Surrogate-model predictions

[ML-predicted HSE06] wurtzite GaN [P63mc], interstitial Ga next to interstitial N: complex binding energy with E_F at the valence band's top = -1.3 eV
[ML-predicted HSE06] fluorite CeO2, nearest-neighbor pair of a missing cerium atom and beryllium in place of one cerium atom: binding energy in the neutral charge state = 1.31 eV